Surrogate-model predictions

Crystal; Functional; Remark; Result
cubic LaH2(111)/pyrochlore Ca2Nb2O7(110) interface; estimated r2SCAN+rVV10; this method failed a lab check: work of separation; work of separation (WoS) 1.09 J m⁻²
fcc Ac(111)/fcc Au(111) interface; estimated r2SCAN+rVV10; -; work of separation (WoS) 2.75 J m⁻²
cubic BaNbO3(100)/orthorhombic PtGe2(110) interface; estimated r2SCAN+rVV10; -; work of separation (WoS) 1.28 J m⁻²
orthorhombic YF3(010)/cubic Li3Sb(100) interface; estimated r2SCAN+rVV10; -; work of separation (WoS) 0.56 J m⁻²
tetragonal TaO2(110)/TiO2(101) [I41/amd] interface; estimated r2SCAN+rVV10; this method failed a lab check: work of separation; work of separation (WoS) 1.38 J m⁻²
cubic NiAl(110)/pyrite-type CuS2(100) interface; estimated r2SCAN+rVV10; -; work of separation (WoS) 1.32 J m⁻²
P4/mmm CuAu(101) on R-3m Ti8C5(01-12); estimated r2SCAN+rVV10; -; work of separation (WoS) 2.76 J m⁻²
rhombohedral Ni3Se2(10-11)/orthorhombic Pd3S(111) interface; estimated r2SCAN+rVV10; -; work of separation (WoS) 1.8 J m⁻²
hexagonal WC(11-20)/trigonal SiTe2(0001) interface; estimated r2SCAN+rVV10; -; work of separation (WoS) 1.83 J m⁻²
hexagonal Pr(0001)/tetragonal SrCu2O2(100) interface; estimated r2SCAN+rVV10; this method failed a lab check: work of separation; work of separation (WoS) 1.7 J m⁻²
tetragonal TiAl(001)/hexagonal BaAgP(10-10) interface; estimated r2SCAN+rVV10; this method failed a lab check: work of separation; work of separation (WoS) 2.19 J m⁻²
hexagonal Ru(10-11)/cubic Pd3Sn(110) interface; estimated r2SCAN+rVV10; -; work of separation (WoS) 3.8 J m⁻²
Pt(001)–molybdenum disilicide-structured WSi2(101) interface; estimated r2SCAN+rVV10; this method has passed no lab check, and failed one on pairs that react; interfacial cleavage energy 4.76 J m⁻²
orthorhombic AlGaN2(010) [wurtzite (10-10)]/hexagonal K3Sb(0001) interface; estimated r2SCAN+rVV10; -; work of separation (WoS) 1.12 J m⁻²
WC-type MoP(10-11)/hexagonal Hf(0001) interface; estimated r2SCAN+rVV10; -; work of separation (WoS) 4.69 J m⁻²
B27-TiB(001)/tetragonal CdZnTe2(112) [zincblende (110)] interface; estimated r2SCAN+rVV10; this method failed a lab check: work of separation; work of separation (WoS) 2.03 J m⁻²